| Compound | Symmetry | System | Functional | Remark | E_vac − E_VBM [eV] |
|---|---|---|---|---|---|
| Sr13Bi6O4 | #99 | (101) surface, from the bulk band edges | ML-hybrid DFT (HSE06) | - | 3.16 |
| KCuPu2S4 | Cmcm | (021) surface, from the bulk band edges | ML-r²SCAN+rVV10 | - | 4.11 |
| Na2CuF4 | #14 | (11-1) surface, from the bulk band edges | ML-DFT (r2SCAN) | - | 5.60 |
| SrCaZnCO5 | #115 | (116) surface, from the bulk band edges | ML-hybrid DFT (HSE06) | - | 5.93 |
| Ga3BN4 | #8 | (010) surface, from the bulk band edges | ML-hybrid DFT (HSE06) | - | 6.05 |
| Na3TlF6 | P31c | (0001) surface, from the bulk band edges | ML-r²SCAN+rVV10 | - | 8.42 |
| Ca2CoGe2O7 | #113 | (221) surface, from the bulk band edges | ML-r²SCAN+U | - | 5.62 |
| MgBeTe2 | P-4m2 | (100) surface, from the bulk band edges | ML-hybrid DFT (HSE06) | - | 5.87 |
| Tl2Cu(SeO4)2·6H2O Tutton's salt | - | (100) surface, from the bulk band edges | ML-DFT (r2SCAN) | - | 6.18 |
| CaY2NiO5 | #71 | (010) surface, from the bulk band edges | ML-r²SCAN+U | - | 5.62 |
| Zr(CO3)2 | P21/c | (110) surface, from the bulk band edges | ML-DFT (r2SCAN) | - | 8.70 |
| TlHgPS3 | #64 | (111) surface, from the bulk band edges | ML-hybrid DFT (HSE06) | - | 5.86 |
| Sr2(Te2O5)(TeO3) | P-1 | (010) surface, from the bulk band edges | ML-hybrid DFT (HSE06) | - | 6.46 |
| ZnSiO3 | R-3 | (0001) surface, from the bulk band edges | ML-DFT (r2SCAN) | - | 6.20 |
| Pb9Cu2Zn4O14 | #12 | (20-1) surface, from the bulk band edges | ML-hybrid DFT (HSE06) | - | 5.00 |
| Cu2CdGeSe2S2 | #5 | (201) surface, from the bulk band edges | ML-DFT (r2SCAN) | - | 5.27 |
| YCo2O2 | #141 | (101) surface, from the bulk band edges | ML-DFT (r2SCAN) | - | 3.45 |
| RuPSe | #14 | (100) surface, from the bulk band edges | ML-hybrid DFT (HSE06) | - | 5.54 |
| Be4ThN4 | #125 | (110) surface, from the bulk band edges | ML-hybrid DFT (HSE06) | - | 4.55 |
| LaMnGa2SbO9 | #85 | (001) surface, from the bulk band edges | ML-hybrid DFT (HSE06) | - | 6.63 |
| C28H10F10 | #2 | (10-2) surface, from the bulk band edges | ML-hybrid DFT (HSE06) | - | 6.43 |
| Zr2N2O | #194 | (21-30) surface, from the bulk band edges | ML-hybrid DFT (HSE06) | - | 4.40 |
| MgGeSb2 | I-42d | (001) surface, from the bulk band edges | ML-hybrid DFT (HSE06) | - | 4.95 |
| Sr2Pd2RuF14 | #110 | (100) surface, from the bulk band edges | ML-hybrid DFT (HSE06) | - | 8.39 |
| Lu2Fe3O8 | #2 | (01-1) surface, from the bulk band edges | ML-r²SCAN+U | - | 6.01 |
| C17H15ClO3S | #2 | (-112) surface, from the bulk band edges | ML-hybrid DFT (HSE06) | - | 6.21 |
| PuF4 | #43 | (110) surface, from the bulk band edges | ML-DFT (r2SCAN) | - | 8.72 |
| alpha-Bi2Ti4O11 | - | (20-1) surface, from the bulk band edges | ML-hybrid DFT (HSE06) | - | 7.07 |
| Ra2NiWO6 | #225 | (111) surface, from the bulk band edges | ML-hybrid DFT (HSE06) | - | 5.32 |
| Cu3AgP8 | #7 | (010) surface, from the bulk band edges | ML-hybrid DFT (HSE06) | - | 5.31 |
| Ba2CaBeO4 | #14 | (20-1) surface, from the bulk band edges | ML-hybrid DFT (HSE06) | - | 4.20 |
| Pr2Mg3H2Au6S8 | #2 | (021) surface, from the bulk band edges | ML-r²SCAN+rVV10 | 4f levels left out | 5.68 |